Machine-learning estimates, not calculations

compound; space group; system; method; remark; result
baddeleyite (ZrO2); -; F on O's site next to interstitial Cu; ML-HSE06; -; stabilization energy of the pair in F_O(+1) + Cu_i(-1) → F_O–Cu_i(0) 0.55 eV
wurtzite AlN; -; nearest-neighbour pair of Te on the N sublattice and Ca at a site normally held by Al; ML-HSE06; -; Fermi-level-dependent binding energy at the conduction band's bottom 0.55 eV
polar orthorhombic HfO2; -; Se_O-H_i complex; ML-estimated HSE06; shallow levels aren't counted; energy of the +7/+5 transition above the valence band top 0.46 eV
4H-SiC; -; Te-on-C substitution as a nearest neighbour of an extra Fe atom between lattice sites; surrogate HSE06; -; binding energy of the neutral pair 0.47 eV
silicon; -; Cl_i interstitial paired with an O atom at an interstitial site; ML-predicted HSE06; -; neutral-state association energy 0.65 eV
alpha-Al2O3; R-3c; first-neighbour pair formed by Y occupying one Al site and Mo on the Al sublattice; surrogate HSE06; shallow levels aren't counted; thermodynamic -2/-3 level above the valence band 8.04 eV
SiO2; P3221; +2 state of Ag on interstitial sites, α-quartz; ML-estimated r2SCAN; -; long-range migration barrier 0.18 eV